Properties predicted by machine learning for possibly hypothetical materials:

Q: What does an ML model of the study of adsorption in HSE06 (starting from r²SCAN's structures) give for the (10-14) surface of Mg2ZrN (R-3m)?
A: The HSE06-calculated hydrogen adsorption energy ΔE_H is -0.9 eV.

Q: What does ML-HSE06 + spin-orbit coupling give for Ge/In$_{0.125}$Ga$_{0.875}$As$_{0.4375}$Sb$_{0.5625}$, coherently strained to (001)-oriented InP (remark: this method failed a lab check)?
A: The barrier height for holes going from Ge to In$_{0.125}$Ga$_{0.875}$As$_{0.4375}$Sb$_{0.5625}$ is 0.2 eV.

Q: What does ML-r²SCAN give for HfCu$_2$Ag (P4/mmm, No. 123)?
A: The predicted VBM–CBM gap is 0.0 eV.

Q: What does an ML model of the study of a defect (r²SCAN, against HSE06's band edges, with one trapped carrier's self-interaction removed) give for interstitial Ag in CaO (Fm-3m) (remark: further charges may be stable)?
A: The defect formation energy E$_f$ (E$_F$ at midgap, most favorable chemical potentials) is 6.4 eV.

Q: What does ML-r²SCAN give for the Pd$_3$Sn/ZnO(000$\bar{1}$) contact?
A: The interfacial energy is 1.3 J/m².

Q: What does ML-r²SCAN+rVV10 give for Na$_2$CaH$_2$IBr (P1, No. 1)?
A: The conduction-band effective mass is 0.7 mₑ.

Q: What does ML-r²SCAN give for Ni$_{10}$B$_6$Mo$_5$As$_3$ (R$\bar{3}$, No. 148) (remark: without LO-TO splitting)?
A: The maximum zone-center phonon frequency (no LO-TO splitting) is 666 cm-1.

Q: What does ML-HSE give for oxygen incorporated on the nitrogen sublattice in Mg$_2$VN$_3$ (Cmc2$_1$, No. 36) (remark: further charges may be stable)?
A: The transition level ε(+/0) measured from the VBM is 2.1 eV.

Task: estimate the ML-HSE result for Ag$_2$CdSeS$_4$ (I$\bar{4}$, No. 82).
Answer: predicted VBM–CBM gap 1.6 eV

Task: estimate the ML-r²SCAN+rVV10 with HSE06 band edges result for Fm-3m Co2MnSi(111) on I-42d CuInTe2(001) (remark: this method failed a lab check).
Answer: n-type barrier height 0.6 eV

Task: estimate the ML-r²SCAN+rVV10 result for SrMgSiO$_4$ (Pnma, No. 62).
Answer: elastic shear modulus 54 GPa

Task: estimate the ML-r²SCAN result for CaLa$_5$Mg$_4$Ag$_2$Sn$_5$ (R3m, No. 160).
Answer: ω$_p$ 1.8 eV

Task: estimate the ML-r²SCAN+rVV10 result for BiIrO3 (C2/c).
Answer: predicted VBM–CBM gap 0.1 eV

Task: estimate the ML-r²SCAN result for CaCu2P2 (I4/mmm).
Answer: room-temperature resistivity 27 μΩ cm

Task: estimate the ML-r²SCAN+rVV10 result for Ni2PtSn4 (R-3m).
Answer: bulk modulus 122 GPa

Task: estimate the ML-HSE06 + spin-orbit coupling result for GaN/Mg$_{0.0625}$Cd$_{0.25}$Zn$_{0.6875}$O, coherently strained to (10$\bar{1}$0)-oriented GaN (remark: this method failed a lab check).
Answer: barrier height for electrons going from GaN to Mg$_{0.0625}$Cd$_{0.25}$Zn$_{0.6875}$O -0.8 eV

Q: What does ML-HSE06 + spin-orbit coupling give for AlAs$_{0.3125}$Sb$_{0.6875}$/Al$_{0.375}$Ga$_{0.625}$As$_{0.625}$Sb$_{0.375}$, coherently strained to (001)-oriented GaSb (remark: this method failed a lab check)?
A: The barrier height for electrons going from AlAs$_{0.3125}$Sb$_{0.6875}$ to Al$_{0.375}$Ga$_{0.625}$As$_{0.625}$Sb$_{0.375}$ is -0.4 eV.

Task: estimate the ML-r²SCAN result for Si$_3$Bi$_2$ (P$\bar{3}$m1, No. 164).
Answer: room-temperature resistivity 35 μΩ cm

Q: What does ML-HSE give for the (010) surface plane of C$_{15}$H$_{13}$NO$_2$ (P$\bar{1}$, No. 2) (from the bulk band edges)?
A: The ionization potential is 5.6 eV.

Q: What does ML-r²SCAN give for BaZnPb (P6$_3$mc, No. 186)?
A: The ω$_p$ is 1.2 eV.

Task: estimate the ML-r²SCAN+D3 result for Bi3InSe6 (R3m).
Answer: bulk modulus 28 GPa

Q: What does ML-r²SCAN+rVV10 give for orthorhombic ZrTe$_5$(010)/tetragonal CuInS$_2$(101) (remark: this method failed a lab check)?
A: The separation work is 0.2 J/m².

Q: What does ML-r²SCAN+rVV10 give for the (101) surface of Si2Hg3GeAu6Se9S3 (P1)?
A: The surface energy is 0.3 J/m².

Task: estimate the ML-r²SCAN+rVV10 result for bilayer ThLaSe6 (remark: this method failed a lab check).
Answer: interfacial work of separation 0.35 J/m²